Source of all values: a machine-learned model estimating the named method's output, not calculations or measurements. Some random noise has been added.

Here the film-substrate work of separation (including relaxation, with the impurity remaining on the surface where it is more stable) for TiAl(101)/TaN-ended Ta2N(11-21) (ε-Fe2N structure) with Al at a coverage of 0.56 ML between film and substrate (remark: not checked against measurements) is given by surrogate r2SCAN as 2.9 J/m².
Within the surrogate r2SCAN+rVV10 approximation, the work of separation for the Au(111)/Nb-ended NbB2(0001) (aluminium diboride structure) boundary decorated with a sheet density of 6.0e14 S atoms per cm² (remark: this method has passed no lab check, and failed one on pairs that react) takes the value about 1.2 J/m2.
Our surrogate r2SCAN+rVV10 estimate of the film-substrate work of separation (including relaxation, with the impurity remaining on the surface where it is more stable) for a layer of RuAl(110) on a substrate of rutile-type IrO2(110) with an amount of S equivalent to 0.50 ML sandwiched between them (remark: this method has passed no lab check, and failed one on pairs that react) is 0.6 J/m2.
The entry for the Ag(111)/calcium hexaboride-type YB6(111) interface with 6.9 C atoms per square nanometre (remark: not checked against measurements) records the surrogate r2SCAN work of separation (relaxed separated slabs minus the joined interface, per unit area, with the impurity on its preferred side) as 0.66 J/m2.
Note that the surrogate r2SCAN+rVV10 interfacial work of separation for a layer of Cu(001) on a substrate of N-ended TaN(0001) (tungsten carbide structure) with 6.7e14 atoms/cm² of B sandwiched between them (remark: this method has passed no lab check, and failed one on pairs that react) is 2.2 J/m2.
The film-substrate work of separation (including relaxation, with the impurity remaining on the surface where it is more stable) obtained with surrogate r2SCAN for the Pb(001)/TaSi2(10-11) (C40 structure) stack with 11.7 B atoms per square nanometre between the layers (remark: not checked against measurements) is about 0.5 J/m2.
Q: What is the surrogate r2SCAN+rVV10 work of adhesion (energy per area to part the interface into relaxed surfaces, leaving the impurity where the energy is lower) for K(110) on rhombohedral perovskite-type LaAlO3(11-20) with 2.50 ML of Ti between them (remark: this method failed a lab check: a work of adhesion's change between two substrates)? A: about 0.51 J/m2.
Evaluating the relaxed work of separation (impurity left on the energetically preferred surface) for a layer of La(111) on a substrate of Hf-ended orthorhombic perovskite-type SrHfO3(010) with 3.0 atoms/nm² of F sandwiched between them (remark: not checked against measurements) with surrogate r2SCAN gives 1.2 J/m2.
In the surrogate r2SCAN+rVV10 description of Sn(100) on anti-anatase-type Mo2N(101) with Al impurities at 7.9e14 cm⁻² trapped beneath the film (remark: this method has passed no lab check, and failed one on pairs that react), the work of separation after relaxation is 1.63 J/m2.
For A-type sesquioxide-type La2O3(0001) covered first with H at 0.43 monolayer coverage and then with Co(0001) (remark: this method failed a lab check: a work of adhesion's change between two substrates), we find the surrogate r2SCAN+rVV10 relaxed work of separation (impurity left on the energetically preferred surface) to be 0.91 J/m2.
Within surrogate r2SCAN+rVV10, the relaxed film-substrate work of separation for the In(101)/Sr-ended cubic perovskite-type SrMoO3(001) interface after the addition of B at an areal density of 2.5 nm^-2 (remark: this method has passed no lab check, and failed one on pairs that react) comes to 1.1 J/m².
Entry for Ir(001) bonded to LiYF4(112) (scheelite structure) with N impurities at 6.4e14 cm⁻² in between (remark: this method failed a lab check: a work of adhesion's change between two substrates): surrogate r2SCAN+rVV10 work of separation (relaxed, with the impurity staying on whichever surface gives the lower energy) = 0.51 J/m2.
Property: work of adhesion (energy per area to part the interface into relaxed surfaces, leaving the impurity where the energy is lower); system: Pb(001) deposited over B at 1 monolayer coverage on Ti2N(111) (anti-rutile structure) (remark: not checked against measurements); surrogate r2SCAN value: about 1.3 J/m².
Applied to Sn(100) bonded to RuSi(110) (caesium chloride structure) with 7.0 atoms/nm² of Si in between (remark: not checked against measurements), surrogate r2SCAN gives the relaxed work of separation (impurity left on the energetically preferred surface) as 1.0 J/m2.
